Estimates for ideal, clean interfaces

[estimated r2SCAN+rVV10] Zr(0001) on NiSi(111) (MnP structure) (remark: this method has passed no lab check, and failed one on pairs that react): interfacial cleavage energy = 4.3 J/m²
[estimated r2SCAN+rVV10] Ni3B(010)/BaAgP(0001) junction (remark: this method failed a lab check: work of separation): work of separation (WoS) = 2.1 J/m²
[estimated r2SCAN+rVV10] Ir(111)/SrCaGe(001) junction (remark: this method failed a lab check: work of separation): work of separation (WoS) = 2.9 J/m²
[estimated r2SCAN+rVV10] Pbcn W2C(111) on I41/a CaMoO4(101) (remark: this method failed a lab check: work of separation): work of separation (WoS) = 1.6 J/m²